Estimates from a network trained on simulations for real and hypothetical materials (not simulated directly).

| compound | method | remark | ε_s |
|---|---|---|---|
| 77La₂O₃·23ZrO₂ glass | ML-r2SCAN | a learned potential made the glass | 26.7 |
| 68.4HfO₂·31.6Na₂O glass | ML-r2SCAN | a learned potential made the glass | 13.5 |
| B₀.₄₆Si₀.₄₂Ta₀.₁₂O₀.₉₃₄N₀.₅₉₇ glass | ML-r2SCAN | a learned potential made the glass | 6.13 |
| a-Si$_{0.82}$La$_{0.1}$Y$_{0.08}$O$_{1.12}$N$_{0.53}$ | ML-r2SCAN | a learned potential made the glass | 8.5 |
| amorphous Zn48Al44B8 oxide | ML-r2SCAN | a learned potential made the glass | 9.7 |
| Hf₀.₅₅B₀.₄₅O₀.₈₆₉N₀.₆₀₄ glass | ML-r2SCAN | a learned potential made the glass | 15.2 |
| amorphous Sb24P11Ge5Se60 | ML-r2SCAN | a learned potential made the glass | 19.0 |
| amorphous Ge63Al29Zr8 oxide | ML-r2SCAN | a learned potential made the glass | 8.0 |
| amorphous In15Ge9Se76 | ML-r2SCAN | a learned potential made the glass | 12.7 |
| amorphous La61Zn29In10 oxide | ML-r2SCAN | a learned potential made the glass | 22.3 |
| 38.8Lu₂O₃·16.3Al₂O₃·29.5HfO₂·15.5SiO₂ glass | ML-r2SCAN | a learned potential made the glass | 13.3 |
| 56.5SiO₂·30.5HfO₂·13Y₂O₃ glass | ML-r2SCAN | a learned potential made the glass | 10.0 |
| 69.8La₂O₃·18.9Nb₂O₅·11.3ZrO₂ glass | ML-r2SCAN | a learned potential made the glass | 25.4 |
| Ge₄₁Te₂₂S₃₇ glass | ML-r2SCAN | a learned potential made the glass | 15.2 |
| Al₀.₆₃Si₀.₃₇O₁.₀₀₇N₀.₄₅₂ glass | ML-r2SCAN | a learned potential made the glass | 8.1 |
| Si₀.₉₆B₀.₀₄O₁.₄₉N₀.₃₂₇ glass | ML-r2SCAN | a learned potential made the glass | 4.46 |